Sr5Sn3 [P63/mmc] by ML-r2SCAN -> formation energy -0.74 eV per atom
orthorhombic Ba5BrI6Rh2 [Pmmn, No. 59] by ML-r2SCAN+rVV10 -> predicted electronic band gap 0.00 eV